Estimates, from a fitted model

compound | ML-estimated volume per atom [Å³/atom]
F6 Ni1 Si1 | 11.08
cubic Na2 O12 S3 Zn2 (P2$_1$3, #198) | 11.92
Ca1 Cl1 O2 Sb1 | 18.54
Cs2 Dy2 Mo3 O17 Te2 | 16.73
Sc$_{0.94}$La$_{0.06}$Sb | 25.6
Br3 H3 O9 Sc2 | 13.81
WP$_2$H$_2$CO$_7$ | 12.57
Se4 Ta3 | 21.2
Ba3CaO6 | 17.19
Fe1 Na1 Se2 | 24.5
I4/m Sr5Gd8Mg4O21 | 13.74
SrTaF7 | 13.51
Se4 Sn1 Sr1 Zn1 | 28.2
Ca2 Ga1 O5 Tm1 | 13.29
Ag3 Se8 V4 | 19.55
Cl1 N1 Te1 | 24.5
Ba1 C1 Mn1 Si2 | 17.84
Ir5 Yb1 | 16.50
DyH4N5O8 | 11.12
SrI$_2$·H$_2$S | 26.4
hexagonal F (P6$_3$/mmc, #194) | 15.11
Na3Zr2P5Se18 | 26.4
Ba6 Br1 F1 H2 I2 | 32.9
Ba2 Ir1 O6 Sn1 | 14.01
Au1 Ge1 Sr1 | 24.5
As2 Sc5 Sn2 | 21.5
Li1 N2 Ta1 | 10.31
NaBeSi3BrO8 | 13.58
GaH$_3$C$_3$O$_2$Cl | 13.15
Ag1 Ba1 S7 Sn2 Y1 | 23.8
monoclinic Ba6 Ca2 Mo3 O18 V1 (Cm, #8) | 14.69
As3 Au7 Gd3 | 20.2